# Neural-network predictions for materials that may not exist (not first-principles results)

AuPd₅In₃AlLa₂ (112̄0) (space group R3m, No. 160)
functional: ML-r2SCAN meta-GGA
work function Φ: 3.9 eV